# Values estimated by a neural network for real and hypothetical materials (not simulated directly)

When CsInPaBr6 [P312] is calculated with ML-r2SCAN+U, the predicted E_g (with SOC) is 1.5 eV.
When NbIn6Fe [P-6m2] is calculated with ML-r2SCAN, the interband ε_2 at 0.5 eV is 83.
When the (0 0 1) Y2CuS4 surface [P21/c] is calculated with ML-r2SCAN, the predicted surface electronic gap is 1.8 eV.
When Sc14Te4As2PdS6 [Cmcm] is calculated with ML-r2SCAN, the interband ε_2 at 1.25 eV is 16.